None of the values below was calculated or measured; each is a machine-learned estimate of what the named method would yield. Some random noise has been added.

Evaluating the complex binding energy (sum of the two neutral formation energies minus that of the neutral pair) for the 1NN complex of one F atom in place of a host C atom with one Fe atom in an interstitial position in SiC (F-43m) with ML-predicted HSE06 gives about 3.5 eV.
If ML-predicted HSE06 is used for the 1NN complex of substitutional Ta on the Ge site with H on the Ge sublattice in SiGe, ordered as zinc blende (the real alloy is random), the resulting pair stabilization energy (energy saved by combining two neutral defects into a neutral complex) is 2.2 eV.
As for an interstitial Mn atom and interstitial Mn on neighbouring sites in SiGe (F-43m) (remark: all defects neutral), the pairwise binding energy with ML-predicted HSE06 comes out at about 1.4 eV.
The ML-predicted r2SCAN data give the work of adhesion (energy per area to part the interface into relaxed surfaces, leaving the impurity where the energy is lower) for W(110) bonded to CaF2(111) (fluorite structure) with Cl at an areal density of 2.6 nm^-2 in between (remark: not checked against measurements) as 0.1 J/m².
